Rough figures, taken from calculations and perturbed at random

compound	symmetry	system	theory	remark	result
Hf0.5Zr0.5O2 in hafnia's polar orthorhombic form, with Hf and Zr in alternate (001) planes	-	complex of a single W atom replacing Hf and O at an interstitial site at nearest-neighbour separation	approximate HSE06	W_Hf–O_i(-5) may not be converged; some electrons of W_Hf–O_i(-5) may be the host's own; W_Hf–O_i(-6) may not be converged; some electrons of W_Hf–O_i(-6) may be the host's own	transition level above valence band (-5/-6) 5.36 eV
rutile SnO2	P42/mnm	Sb on Sn's site next to Ta on Sn's site	approximate HSE06	-	E_B (neutral) -0.16 eV
bixbyite In2O3	Ia-3	first-neighbour pair formed by a single Hf atom replacing In and N at a site normally held by O	approximate HSE06	Hf_In–N_O(+5) has rearranged away from the named sites; Hf_In–N_O(+5) may not be converged; Hf_In–N_O(+3) has rearranged away from the named sites	+5/+3 charge-state transition energy above the VBM 0.91 eV
wurtzite ZnO	-	In on the Zn sublattice paired with one N atom in place of a host O atom at nearest-neighbour distance	approximate HSE06	-	+1/0 transition level relative to the CBM (downward) 2.53 eV